According to ML-r²SCAN, ordered Cs1.5Rb1.5FeCoS4 (Pnma) has a mean lattice thermal conductivity with one isotope of each element at 300 K by the Boltzmann equation in r2SCAN of 0.6 W/(m K). According to ML-r2SCAN+rVV10 with HSE06 band edges, BaZrO3(100) (Pm-3m) on Cu3NbSe4(100) (P-43m) has a valence offset (film less substrate) of -0.8 eV. According to ML-r²SCAN, BaGeInLaO6 (P-1) (remark: without LO-TO splitting) has a highest zone-center phonon of 739 cm⁻¹. At the ML-r²SCAN level, an amorphous SiO2–HfO2 dielectric stack incorporating a layer of Eu–Lu–O with cation fractions of 75% Eu and 25% Lu (remark: a learned potential made the glass; this method failed a lab check; the HfO2 is largely crystalline) shows a threshold shift of -0.38 V.